Rough figures, taken from calculations and perturbed at random

1. ordered Hf$_{0.5}$Zr$_{0.5}$O$_{2}$ (Pc, #7), oxygen–hafnium divacancy (V$_{\mathrm{O}}$–V$_{\mathrm{Hf}}$), ordered alloy phase: approximate HSE06 hybrid DFT (3-/2-) CTL above the VBM 4.71 eV
2. cubic yttrium(III) oxide, complex formed by the Y vacancy and Ca incorporated on the Y sublattice (V$_{\mathrm{Y}}$–Ca$_{\mathrm{Y}}$): approximate HSE06 hybrid DFT (remark: the host may rearrange around Ca_Y–v_Y(+1); the host may rearrange around Ca_Y–v_Y(0)) (0/+) CTL above the VBM 0.95 eV
3. monoclinic HfO2 (P21/c), W on Hf's site next to Y on Hf's site: approximate HSE06 hybrid DFT (-/0) CTL above the VBM 3.97 eV
4. sapphire (aluminium oxide), complex formed by Si incorporated on the Al sublattice and Mg incorporated on the Al sublattice (Si$_{\mathrm{Al}}$–Mg$_{\mathrm{Al}}$): approximate HSE06 hybrid DFT (0/+) CTL above the VBM 0.27 eV
5. diamond cubic elemental silicon, complex formed by substitutional As and substitutional As (As$_{\mathrm{Si}}$–As$_{\mathrm{Si}}$): approximate HSE06 hybrid DFT (+/2+) CTL above the VBM 0.45 eV
6. baddeleyite (zirconium oxide), complex formed by Ge incorporated on the Zr sublattice and Al incorporated on the Zr sublattice (Ge$_{\mathrm{Zr}}$–Al$_{\mathrm{Zr}}$): approximate HSE06 hybrid DFT (3-/-) CTL above the VBM 4.68 eV
7. zinc-blende AlAs (F-43m), vacancy of Al next to a vacancy of As: approximate HSE06 hybrid DFT (2-/0) CTL above the VBM 1.67 eV
8. hexagonal La2O3 (P-3m1), Si on La's site next to a vacancy of O: approximate HSE06 hybrid DFT (2-/-) CTL above the VBM 4.96 eV
9. diamond (carbon), complex formed by substitutional Ge and substitutional Be (Ge$_{\mathrm{C}}$–Be$_{\mathrm{C}}$): approximate HSE06 hybrid DFT (remark: at or just beyond a band edge in HSE06) (0/+) CTL above the VBM -0.2 eV
10. monoclinic gallia, complex formed by Ti incorporated on the Ga sublattice and Cl incorporated on the O sublattice (Ti$_{\mathrm{Ga}}$–Cl$_{\mathrm{O}}$): approximate HSE06 hybrid DFT (+/2+) CTL above the VBM 2.5 eV
11. wurtzite aluminium nitride, complex formed by the N vacancy and Li incorporated on the Al sublattice (V$_{\mathrm{N}}$–Li$_{\mathrm{Al}}$): approximate HSE06 hybrid DFT (-/0) CTL above the VBM 2.2 eV
12. cubic indium monophosphide (F$\bar{4}$3m, #216), complex formed by Sn incorporated on the In sublattice and a P-on-In antisite (Sn$_{\mathrm{In}}$–P$_{\mathrm{In}}$): approximate HSE06 hybrid DFT (2+/3+) CTL above the VBM 0.76 eV